RuAs2 (P21/c), (001) surface, from the bulk band edges / ML-DFT (r2SCAN) / EA: 4.51 eV
Sr<sub>6</sub>Bi<sub>2</sub>SbP (P2<sub>1</sub>/c, No. 14), (010) surface, from the bulk band edges / ML-r2SCAN+rVV10 / EA: 2.30 eV
calcium silver bismuth sulfide (CaAgBiS<sub>3</sub>) (P2<sub>1</sub>/m, No. 11), (011) surface, from the bulk band edges / ML-r2SCAN+rVV10 / EA: 3.26 eV
Li4FeW2SbO12 (P1), (010) surface, from the bulk band edges / ML-hybrid DFT (HSE06) / EA: 4.32 eV
NaTl<sub>2</sub>HO<sub>3</sub> (Immm, No. 71), (001) surface, from the bulk band edges / ML-hybrid DFT (HSE06) / EA: 3.18 eV
YAgTeO (R-3m, No. 166), (10-14) surface, from the bulk band edges / ML-hybrid DFT (HSE06) / EA: 2.80 eV
B<sub>2</sub>MoOCl<sub>5</sub> (Pnma, No. 62), (100) surface, from the bulk band edges / ML-hybrid DFT (HSE06) / EA: 3.35 eV
C<sub>2</sub>H<sub>7</sub>Cl<sub>2</sub>MnNO<sub>2</sub> (C2/c, No. 15), (100) surface, from the bulk band edges / ML-r2SCAN+U / EA: 1.74 eV